Estimates from a network trained on simulations for possibly hypothetical materials

With ML-r²SCAN+rVV10 with HSE06 band edges, we obtain for a film of In(101) on LiTaO<sub>3</sub>(10−10) an electron barrier of 1.00 eV.
With ML-r²SCAN+D3, we obtain for glassy Ga<sub>0.06</sub>Ge<sub>0.12</sub>As<sub>0.44</sub>Te<sub>0.38</sub> (remark: a learned potential made the glass) an estimated gap without tail states of 1.11 eV.
With ML-r²SCAN+rVV10, we obtain for MnSbP2Au (P-3m1) an estimated band gap of 0.00 eV.
Calculations on the (10-11) surface of Ra3Y(BO3)3 (R-3) (from the bulk band edges) with ML-HSE06 yield an ionization potential of 6.22 eV.
With ML-r2SCAN, we obtain for the (111) surface of La2YMg (P4mm) a work function of 3.19 eV.
Calculations on ZnHgMgAs<sub>2</sub> (I4<sub>1</sub>/acd) (temperature: 300) with ML-r²SCAN+rVV10 yield a mean lattice thermal conductivity with one isotope of each element at 300 K by the Boltzmann equation in r2SCAN of 0.65 W/(m K).
Calculations on Sr<sub>4</sub>BaK (P6/mmm) with ML-r2SCAN yield a resistivity at 300 K of 38.8 μΩ cm.
Calculations on the (0001) facet of Sc<sub>7</sub>N (P6<sub>3</sub>/mmc) with ML-PBEsol yield a surface energy of 1.33 J/m².
Calculations on single-layer ZrNCl supported on Bi(01-12) with ML-r²SCAN+rVV10 yield a unrelaxed work of separation of 0.25 J/m².
With ML-r²SCAN+rVV10 with HSE06 band edges, we obtain for the rhombohedral Ge<sub>4</sub>As<sub>2</sub>Te<sub>7</sub>(0001)/trigonal GeO<sub>2</sub>(10-10) interface, coincidence cell 4 a valence offset (film less substrate) of 3.86 eV.
Calculations on glassy Hf<sub>0.54</sub>Zr<sub>0.36</sub>Ge<sub>0.1</sub>O<sub>2</sub> with ML-r2SCAN (remark: a learned potential made the glass) yield a static dielectric constant of 19.5.
Calculations on Li incorporated on the Mg sublattice (Li<sub>Mg</sub>) in huntite (CaMg<sub>3</sub>C<sub>4</sub>O<sub>12</sub>) with ML-r²SCAN with HSE06 band edges (remark: further charges may be stable) yield a transition level above valence band (0/-1) of 1.90 eV.
Calculations on the tetragonal InGaP<sub>2</sub>(001) [zincblende (100)]/cubic SrZrO<sub>3</sub>(100) interface with ML-r²SCAN+rVV10 with HSE06 band edges yield a valence offset (film less substrate) of 1.82 eV.
With ML-r2SCAN, we obtain for Y<sub>3</sub>LaO<sub>6</sub> (P2<sub>1</sub>/m) a static permittivity of 18.1.
With ML-r²SCAN+rVV10, we obtain for Re(0001) on HfO2(111) (baddeleyite structure) (remark: this method failed a lab check) a work of separation of 1.56 J/m².
Calculations on Mg on Sn's site in SnO2 (P42/mnm) with ML-HSE06 (remark: further charges may be stable) yield a transition level above valence band (0/-1) of 0.78 eV.
Calculations on the (001) facet of Mo<sub>3</sub>RaO<sub>10</sub> (P2<sub>1</sub>/c) (from the bulk band edges) with ML-HSE06 yield an ionization potential of 8.04 eV.
With ML-HSE06, we obtain for the (010) surface of NiSiO3 (P21/c) (from the bulk band edges) an ionization potential of 7.99 eV.
Calculations on AlCd<sub>2</sub>AgS<sub>4</sub> (I-42m) with ML-r2SCAN yield a mean lattice thermal conductivity with one isotope of each element at 300 K by the Boltzmann equation in r2SCAN of 2.21 W/(m K).
Calculations on InPd<sub>2</sub>Tb<sub>2</sub> (P4/mbm) with ML-r2SCAN yield a resistivity at 300 K of 34.0 μΩ cm.
Calculations on the (100) facet of Co<sub>8</sub>ScZr<sub>7</sub>Ge<sub>8</sub> (Pmmm) with ML-r2SCAN yield an adsorption energy of H by r2SCAN of -1.19 eV.
With ML-HSE06 + spin-orbit coupling, we obtain for the interface of AlAs with Al<sub>x</sub>Ga<sub>1−x</sub>As (x = 0.25) on InP(001) (remark: this method failed a lab check) a hole barrier from the first layer into the second of -0.44 eV.
Calculations on Cl incorporated on the O sublattice (Cl<sub>O</sub>) in CuSr<sub>2</sub>O<sub>2</sub>Br (R-3m) with ML-HSE06 (remark: further charges may be stable) yield a transition level above valence band (+1/0) of 3.15 eV.
Calculations on LiCd3AgTe3Se (P63mc) with ML-HSE06+D3 yield an energy of formation of -0.59 eV per atom.